Properties predicted by machine learning for possibly hypothetical materials (not calculations):

## Si5Sn3H (I4/mcm)
ML-DFT (r2SCAN) results
bulk modulus: 54 GPa

## Al₄MnCdS₈ (P4̄)
ML-r2SCAN+rVV10 results
bulk modulus: 46.0 GPa